Compound	Space group	Method	Wavelength at the reflectance minimum [nm]
AgAl8	I4/mmm	ML-r2SCAN meta-GGA	659
Zr3NiAl3Sn2	P-62m	ML-r2SCAN meta-GGA	469
YRh2Ge2	P4/nmm	ML-r2SCAN meta-GGA	491
W2Rh	Cmcm	ML-r2SCAN meta-GGA	505
W2CoAu	P4/mmm	ML-r2SCAN meta-GGA	454
Y2Cu2Mg	Cmmm	ML-r2SCAN meta-GGA	444
Sc2Ru2Ga	P4/mbm	ML-r2SCAN meta-GGA	442
K3Sc4Te8	R-3m	ML-r2SCAN+rVV10	569
SrY2As3	P-3m1	ML-r2SCAN+rVV10	486
Au7Ga	Fm-3m	ML-r2SCAN meta-GGA	449
TiAg6Ge2	Fmmm	ML-r2SCAN meta-GGA	487
NbPtGa2	P4/mmm	ML-r2SCAN meta-GGA	528
Y2Ag2In	P4/mbm	ML-r2SCAN meta-GGA	512
Sc4Si4Ni9Pd4Rh3	Cmcm	ML-r2SCAN meta-GGA	507
CaRhZnIn3	Pmma	ML-r2SCAN meta-GGA	506
BaZnSbTe4	Pc	ML-r2SCAN meta-GGA	533
Sr2IrBiN	P4/mmm	ML-r2SCAN+rVV10	491
Y5NbAl11Pt2	I-4m2	ML-r2SCAN meta-GGA	493
WAu5	R-3c	ML-r2SCAN meta-GGA	478
Ca3AgGa3Sn2	P-62m	ML-r2SCAN meta-GGA	489
Ca5Cu3	P4/mmm	ML-r2SCAN meta-GGA	465
Nb2Ru5Si	Pbam	ML-r2SCAN meta-GGA	695
Y2PdZn3	Ibam	ML-r2SCAN meta-GGA	410
TiW7	P4/mmm	ML-r2SCAN meta-GGA	425
LaAlRh2	P4/mmm	ML-r2SCAN meta-GGA	517
Y2AsO	P63/mmc	ML-r2SCAN+rVV10	529
Mn3NiSi4	R3	ML-r2SCAN meta-GGA	520
Pt6Si8Ge	R-3	ML-r2SCAN meta-GGA	595
ZrRuIrIn	Pnnm	ML-r2SCAN meta-GGA	498
Pr3Mg3PdGe2	P-62m	ML-r2SCAN meta-GGA	530
ZnCr4BC	P63/mmc	ML-r2SCAN meta-GGA	508
CaAuGaAl2	I4mm	ML-r2SCAN meta-GGA	581